Predictions of a model fitted to DFT for possibly hypothetical materials (not calculations)

When Y8As3PtS4 [R-3m] is calculated with ML-r2SCAN meta-GGA, the shear modulus is 49 GPa.

When P2TeSe2 [C2/m] is calculated with ML-r2SCAN meta-GGA, the bulk modulus is 16.9 GPa.

When CaGaAlO5 [C2/c] is calculated with ML-r2SCAN+U, the mean electron mass is 0.92 electron masses.

When AgBi2TeO6 [R3] is calculated with ML-r2SCAN meta-GGA (remark: without LO-TO splitting), the top optical phonon is 591 cm⁻¹.

When amorphous Co48B36W16 is calculated with ML-r2SCAN meta-GGA (remark: a learned potential made the glass), the formation energy is 0.00 eV/atom.

We ran ML-r2SCAN meta-GGA on the TaC/AlGaN2(10-10) interface and found that its interface energy is 1.51 J/m².

We ran ML-r2SCAN meta-GGA on a neutral oxygen monovacancy (V_O) in Ni2SiO4 [Fd-3m] (O-rich) and found that its defect formation energy is 5.68 eV.

When TlZrRh4 [P21/c] is calculated with ML-r2SCAN, quasi-harmonic to first order, the mean linear thermal expansion at 300 K by r2SCAN is 9.9 10⁻⁶/K.

We ran ML-r2SCAN+rVV10 on monolayer HfS2 on HfTe2 and found that its unrelaxed work of separation is 0.22 J/m².

When the K5Sr4Ta5Tc4O27 (111) surface [P4/mmm] is calculated with ML-r2SCAN meta-GGA, the ionization potential is 3.71 eV.

We ran ML-r2SCAN meta-GGA on the interface between crystalline Pt3ZrC4 and amorphous Al2O3 (remark: a learned potential made the glass; this method failed a lab check) and found that its effective work function is 4.47 eV.

We ran ML-r2SCAN+rVV10 with HSE06 band edges on full-Heusler Co2FeAl(110) on rosiaite-type PbSb2O6(10-11) (remark: this method failed a lab check) and found that its electron barrier is 0.84 eV.

We ran ML-r2SCAN meta-GGA on NaAg3MnS4 [P-43m] and found that its estimated band gap is 0.00 eV.

When TcHBrCl6 [P3m1] is calculated with ML-r2SCAN+rVV10 (remark: without LO-TO splitting), the top optical phonon is 1626 cm⁻¹.

When the LiIrIn (102) surface [Pnma] is calculated with ML-r2SCAN meta-GGA, the surface energy is 1.11 J/m².

When the (-221) surface of Ti6Be9Ge2Te3O34 [P-1] (from the bulk band edges) is calculated with ML-HSE06 hybrid DFT, the ionization potential is 8.70 eV.